A fitted model's guesses for possibly hypothetical materials (not calculations).

1. Cs2 Mn1 Y4 in P4_122: ML-r2SCANh formation energy 0.16 eV/atom
2. C3H8N2O6Mg in P2_12_12_1: ML-r2SCAN+rVV10 formation energy -1.01 eV/atom
3. Al4 O8 Sn1 in C2/m: ML-PBE0 formation energy -2.82 eV/atom
4. Li2Sr2O7 in Pm: ML-r²SCAN formation energy -1.64 eV/atom